Machine-learning estimates, not calculations

diamond (carbon), Cl substitutional complexed with an Al substitutional (Cl(C)–Al(C)) by surrogate HSE06 (remark: shallow levels aren't counted) → acceptor level (0/-1) above Ev 4.49 eV
alpha-aluminium oxide (space group R-3c), F in an interstitial position complexed with Al-site Zr (F(i)–Zr(Al)) by surrogate HSE06 (remark: shallow levels aren't counted) → acceptor level (0/-1) above Ev 6.59 eV